GaN/Mg$_{0.375}$Cd$_{0.125}$Zn$_{0.5}$O, pseudomorphic on GaN(10$\bar{1}$0) was studied in ML-HSE06 + spin-orbit coupling (remark: this method failed a lab check), where its electron barrier from the first layer into the second equals -0.21 eV.
Within ML-r2SCAN, a MnSi$_{3}$/amorphous HfSiO$_{4}$ stack, interfacial oxygen 4.5 nm⁻² (remark: a learned potential made the glass; this method failed a lab check) is found to have an effective work function of 4.51 eV.
Within ML-r²SCAN with HSE06 band edges, a zirconium-on-tantalum substitution (Zr$_{\mathrm{Ta}}$) in trigonal Ra$_{3}$MgTa$_{2}$O$_{9}$ (P$\bar{3}$m1) (in the growth that favours it most) (remark: further charges may be stable) is found to have a formation energy with Fermi level in mid gap of -0.60 eV.
The (112) face of tetragonal FrTcO$_{4}$ (I4$_{1}$/a) (from the bulk band edges) was studied in ML-HSE06, where its ionization energy equals 8.65 eV.